Properties predicted by machine learning for known or invented materials (not first-principles results):

Calculations on Mg2ZnS3 (Fdd2) with ML-r2SCAN yield an absolute value of the hydrostatic piezoelectric modulus dh of 0.14 pC/N.
Calculations on Al4O4Se3 (Amm2) with ML-r2SCAN yield an absolute value of the hydrostatic piezoelectric modulus dh of 1.35 pC/N.
Calculations on Cs3Tb9SiGe2S21 (P6_3) with ML-r2SCAN yield an absolute value of the hydrostatic piezoelectric modulus dh of 3.84 pC/N.
With ML-r2SCAN+rVV10 and r2SCAN, we obtain for Mg2Cd3Hg3Se4S4 (P-43m) an absolute value of the hydrostatic piezoelectric modulus dh of 0.00 pC/N.